ML estimates for known or invented materials.

1. Mo8NbV6 (space group Pbam): ML-DFT (r2SCAN) permittivity at 633 nm (ε1) -2
2. VWC (space group P3m1): ML-DFT (r2SCAN) permittivity at 633 nm (ε1) 4
3. Ga3PtSr (space group P-4): ML-DFT (r2SCAN) permittivity at 633 nm (ε1) -9
4. Cu4InO (space group F-43m): ML-DFT (r2SCAN) permittivity at 633 nm (ε1) -3
5. In15P3Pd10N2 (space group Pm): ML-DFT (r2SCAN) permittivity at 633 nm (ε1) -1
6. SiFe8 (space group I4/mmm): ML-DFT (r2SCAN) permittivity at 633 nm (ε1) -4
7. YFe4Ir (space group F-43m): ML-DFT (r2SCAN) permittivity at 633 nm (ε1) -4
8. C2Ga2NbTi3 (space group P3m1): ML-DFT (r2SCAN) permittivity at 633 nm (ε1) 6
9. Cu2Mg2Pt (space group P4/mbm): ML-DFT (r2SCAN) permittivity at 633 nm (ε1) -12
10. Hf5V4Co2Rh (space group Fmm2): ML-DFT (r2SCAN) permittivity at 633 nm (ε1) -1
11. Pt5Sc6 (space group Ibam): ML-DFT (r2SCAN) permittivity at 633 nm (ε1) -6
12. CaMn2NdO5 (space group P4/mmm): ML-r2SCAN+U permittivity at 633 nm (ε1) 2
13. Sr4Zn (space group I4/mmm): ML-DFT (r2SCAN) permittivity at 633 nm (ε1) -8
14. ordered Ba0.6Sr0.4InAu4 (space group P-4): ML-DFT (r2SCAN) permittivity at 633 nm (ε1) -9
15. Ag3In8Sr3 (space group Immm): ML-DFT (r2SCAN) permittivity at 633 nm (ε1) -6
16. C3Fe2GaTi2 (space group P63/mmc): ML-DFT (r2SCAN) permittivity at 633 nm (ε1) 6